According to ML-r²SCAN+rVV10, Be2SiSe4 (space group P-3, #147) has an E_form of -0.66 eV atom⁻¹.

At the ML-r2SCAN level, SrAg2ZnCl6 (space group P2_1/c, #14) shows a me* of 0.41 m₀.

At the ML-r2SCAN level, CaNiCuGa2 (space group I-4m2, #119) shows a predicted band gap of 0.00 eV.

According to ML-HSE06 with spin–orbit coupling, Al0.6875Ga0.3125P/Hg0.125Zn0.25Cd0.625S0.875Te0.125 on GaP(001) (remark: this method failed a lab check) has a valence-band offset (first layer minus the second layer) of -0.10 eV.

At the ML model of the study of adsorption in HSE06+D4 (starting from r²SCAN+rVV10's structures) level, a (100)-oriented surface of GeCN3H6I3 (space group P2_1/c, #14) shows a S adsorption energy (HSE06+D4) of 0.66 eV.

At the ML-r²SCAN with HSE06's shift level, amorphous Te73Sn18Sr9 oxide (remark: a learned potential made the glass; this method failed a lab check) shows a predicted optical gap E_opt from Tauc extrapolation of 3.60 eV.

At the ML-RPBE level, the (131) surface of ScTa5C6 (space group C2/m) shows an E_ads of CO (RPBE) of -0.62 eV.

At the ML-r2SCAN level, a (010)-oriented surface of Sr3H5F (space group Cmcm, #63) (from the bulk band edges) shows an ionization potential of 4.18 eV.